It is well established that the ML-estimated band gap of CdSe0.9S0.1 is 1.76 eV.